Estimated by a model fitted to DFT

Crystal, Theory, Remark, W_sep [J/m²]
Pt2Ge(10-10)/RuIn3(001) junction, surrogate r2SCAN+rVV10, this method failed a lab check: work of separation, 2.81
Hf3Te2(001)/HfMo2(100) junction, surrogate r2SCAN+rVV10, -, 2.06
NbRu(101)/TeO2(100) junction, surrogate r2SCAN+rVV10, this method failed a lab check: work of separation, 3.58
V(100)/TbN(100) junction, surrogate r2SCAN+rVV10, this method failed a lab check: work of separation, 2.9